Rough figures, taken from calculations and perturbed at random

baddeleyite-type HfO2, complex of F occupying one O site and the Ca_Hf substitutional defect at nearest-neighbour separation; approximate HSE06 (remark: the host may rearrange around Ca_Hf(0)); binding energy with pair and constituents neutral 5.03 eV
wurtzite GaN, germanium at a gallium site beside iron in place of one gallium atom; approximate HSE06; binding energy (positive if they attract) (Fe_Ga(0) + Ge_Ga(+1) → Fe_Ga–Ge_Ga(+1)) 0.26 eV
4H-SiC in P63mc, one P atom in place of a host C atom with an empty Si lattice site as its nearest neighbour; approximate HSE06 (remark: P_C–v_Si(0) can rearrange into a lower defect; P_C–v_Si can rearrange into a lower defect; v_Si can rearrange into a lower defect); binding energy (positive if they attract) (between neutral defects) 4.24 eV